Approximate values from a learned model.

ML-hybrid DFT (HSE06) gives RbLi2BO3 (space group Pnma) an electronic dielectric constant of 2.46. ML-DFT (r2SCAN) predicts that Ba2LaGa3AgSe6 (space group Cc) has an electronic dielectric permittivity ε_el (r2SCAN meta-GGA) of 7.86. ML-r2SCANh predicts that LiLa3W2O9 (space group P2_1/c) has an electronic dielectric constant of 5.18. ML-DFT (r2SCAN) predicts that BeIn2SiN4 (space group I-4) has an electronic dielectric permittivity ε_el (r2SCAN meta-GGA) of 5.71. ML-DFT (r2SCAN) predicts that RbSbS3 (space group Pca2_1) has an electronic dielectric permittivity ε_el (r2SCAN meta-GGA) of 5.18. ML-hybrid DFT (HSE06) gives SnSiON2 (space group P2_1) an electronic dielectric constant of 3.91. ML-r2SCANh gives Sr6La3Ga3O13 (space group Pca21) an electronic dielectric constant of 4.12. ML-hybrid DFT (HSE06) predicts that LiGaCl4 (space group P21/c) has an electronic dielectric constant of 2.66. ML-DFT (r2SCAN) gives ordered Ba1.5Ca1.5MnN4 (space group P2_1) an electronic dielectric permittivity ε_el (r2SCAN meta-GGA) of 7.17. ML-DFT (r2SCAN) gives CuPSe2 (space group P2_1/c) an electronic dielectric permittivity ε_el (r2SCAN meta-GGA) of 9.8. ML-hybrid DFT (HSE06) predicts that Y3Zn3Ge2PO14 (space group P321) has an electronic dielectric constant of 3.37. ML-hybrid DFT (HSE06) predicts that KIn4YP8 (space group R3m) has an electronic dielectric constant of 9.1.